{"formula": "BaDySb2O6", "sg": "P21/m", "xc": "ML-r2SCAN+U", "smallest principal plasma frequency [eV]": 0.12}